ML-r²SCAN with HSE06's shift predicts that a-Ge30S37Te33 (remark: a learned potential made the glass; this method failed a lab check) has a predicted Tauc bandgap Eg of 0.9 eV.

ML-r2SCAN gives Be2GaSi2N5 (C2221) an E_form of -1.2 eV/atom.

an ML model of a dielectric-dependent hybrid+SOC predicts that the KTaO3–BiSc0.75Al0.25O3 heterointerface, (001) orientation, at the in-plane lattice constant of NdGaO3 (remark: this method failed a lab check) has a conduction band offset Ec(BiAl0.25Sc0.75O3) − Ec(KTaO3) of 0.7 eV.

ML-DD-RSH-CAM gives the point defect As_S in CuCdGaS3 (Cm) (remark: further charges may be stable) a (0/-1) thermodynamic transition level above the valence band edge of 1.1 eV.